Neural-network predictions (not calculations).

ML-r²SCAN+rVV10 run on V(110) on MoSi2(001) (molybdenum disilicide structure) (remark: this method failed a lab check) finished: work of separation = 4.85 J/m²
ML-r²SCAN+rVV10 run on film of Cd(0001) on TiC(110) (remark: this method failed a lab check) finished: work of separation = 2.23 J/m²
ML-r²SCAN+rVV10 run on film of Ta(110) on ThO2(110) (remark: this method failed a lab check) finished: work of separation = 1.62 J/m²
ML-r²SCAN+rVV10 run on film of Cu(111) on TiSi(210) (remark: this method failed a lab check) finished: work of separation = 3.00 J/m²
ML-r²SCAN+rVV10 run on film of Mo(110) on BaO-terminated BaZrO3(001) (remark: this method failed a lab check) finished: work of separation = 0.93 J/m²
ML-r²SCAN+rVV10 run on film of Rh(001) on MoO2(010) (remark: this method failed a lab check) finished: work of separation = 2.23 J/m²
ML-r²SCAN+rVV10 run on film of Li(110) on Y2SiO5(001) (remark: this method failed a lab check) finished: work of separation = 1.15 J/m²
ML-r²SCAN+rVV10 run on film of Cd(0001) on Ta2Si(112) (remark: this method failed a lab check) finished: work of separation = 2.15 J/m²
ML-r²SCAN+rVV10 run on film of NiAl(110) on PtCoO2(11−20) (remark: this method failed a lab check) finished: work of separation = 2.69 J/m²
ML-r²SCAN+rVV10 run on film of NiAl(110) on Sr2TiO4(001) (remark: this method failed a lab check) finished: work of separation = 1.18 J/m²
ML-r²SCAN+rVV10 run on film of Sn(100) on HfN(110) (remark: this method failed a lab check) finished: work of separation = 2.23 J/m²
ML-r²SCAN+rVV10 run on Mo(110) on TaN(110) (rock salt structure) (remark: this method failed a lab check) finished: work of separation = 4.64 J/m²
ML-r²SCAN+rVV10 run on film of Fe(110) on PbF2(111) (remark: this method failed a lab check) finished: work of separation = 1.00 J/m²
ML-r²SCAN+rVV10 run on film of Ca(001) on IrO2(100) (remark: this method failed a lab check) finished: work of separation = 4.41 J/m²
ML-r²SCAN+rVV10 run on film of Pt(001) on B-terminated Ta2B(001) (remark: this method failed a lab check) finished: work of separation = 5.37 J/m²
ML-r²SCAN+rVV10 run on film of Pt3Sn(111) on WO2(111) (remark: this method failed a lab check) finished: work of separation = 1.79 J/m²
ML-r²SCAN+rVV10 run on Ag(001) on MgCO3(10−14) (calcite structure) (remark: this method failed a lab check) finished: work of separation = 0.45 J/m²
ML-r²SCAN+rVV10 run on film of Ta(110) on corundum-structured In2O3(0001) (remark: this method failed a lab check) finished: work of separation = 2.83 J/m²
ML-r²SCAN+rVV10 run on film of Na(110) on Al-terminated AlB2(0001) (remark: this method failed a lab check) finished: work of separation = 1.35 J/m²
ML-r²SCAN+rVV10 run on film of Na(110) on AlN(11−20) (remark: this method failed a lab check) finished: work of separation = 0.71 J/m²
ML-r²SCAN+rVV10 run on film of Tl(0001) on Pd2Si(0001) (remark: this method failed a lab check) finished: work of separation = 1.68 J/m²
ML-r²SCAN+rVV10 run on film of Au(111) on SrHfO3(001) (remark: this method failed a lab check) finished: work of separation = 0.90 J/m²
ML-r²SCAN+rVV10 run on Al(111) on Nb2O5(100) (B-type pentoxide structure) (remark: this method failed a lab check) finished: work of separation = 1.25 J/m²
ML-r²SCAN+rVV10 run on film of TiAl(101) on Nb2O5(100) (remark: this method failed a lab check) finished: work of separation = 2.74 J/m²
ML-r²SCAN+rVV10 run on film of Fe(110) on V-terminated VB2(0001) (remark: this method failed a lab check) finished: work of separation = 5.34 J/m²
ML-r²SCAN+rVV10 run on film of Pt3Sn(111) on Al-terminated Nb2AlC(0001) (remark: this method failed a lab check) finished: work of separation = 3.88 J/m²
ML-r²SCAN+rVV10 run on film of CoAl(110) on YVO4(110) (remark: this method failed a lab check) finished: work of separation = 1.04 J/m²
ML-r²SCAN+rVV10 run on film of Al(111) on SrMoO4(112) (remark: this method failed a lab check) finished: work of separation = 0.74 J/m²
ML-r²SCAN+rVV10 run on film of Cu(001) on Mo-terminated Mo3Si(001) (remark: this method failed a lab check) finished: work of separation = 3.49 J/m²
ML-r²SCAN+rVV10 run on film of Os(0001) on TiB(101) (remark: this method failed a lab check) finished: work of separation = 4.88 J/m²
ML-r²SCAN+rVV10 run on film of Cd(0001) on KBr(001) (remark: this method failed a lab check) finished: work of separation = 0.29 J/m²
ML-r²SCAN+rVV10 run on film of Cr(110) on LaScO3(100) (remark: this method failed a lab check) finished: work of separation = 2.07 J/m²